According to ML-r2SCAN+rVV10, ZnCuBe₄ [F4̄3m] has a density of states at the Fermi level of 0.148 per eV per atom.
At the ML-LDA level, Zr₂W₃Tc [R3̄m] shows a density of states at the Fermi level of 0.572 per eV per atom.
According to ML-r²SCAN, Ba₂Ca₄Mg₃Ge₁₂Au₉ [P4̄m2] has a density of states at the Fermi level of 0.330 per eV per atom.
At the ML-r2SCAN+rVV10 level, Sn₄As₂S [P1̄] shows a density of states at the Fermi level of 0.233 per eV per atom.
At the ML-r²SCAN level, Zr₃W₃N [Fd3̄m] shows a density of states at the Fermi level of 0.595 per eV per atom.
At the ML-r2SCAN+rVV10 level, TiAuSiTe6 [P312] shows a density of states at the Fermi level of 0.454 per eV per atom.
At the ML-r²SCAN level, Ir₂ZnGa [Fm3̄m] shows a density of states at the Fermi level of 0.224 per eV per atom.
According to ML-r²SCAN, LiPd3Ge6 [Pmma] has a density of states at the Fermi level of 0.276 per eV per atom.
According to ML-r²SCAN, Al₅Cu₆Ag₂₄Sn₄Pd₃Au₃₆ [R3̄m] has a density of states at the Fermi level of 0.281 per eV per atom.
According to ML-r²SCAN, Hf₂Sn₅In₅ [Pmmm] has a density of states at the Fermi level of 0.468 per eV per atom.
According to ML-r²SCAN, Sc₅Ag₃ [I4/mcm] has a density of states at the Fermi level of 0.90 per eV per atom.
According to ML-r²SCAN, Ca2FeCoN6 [R3m] has a density of states at the Fermi level of 0.192 per eV per atom.